## P42/nmc HfO2(101) on I-42d ZnGeAs2(101)
ML-r²SCAN+rVV10 with HSE06 band edges results
valence offset (film less substrate): -3.6 eV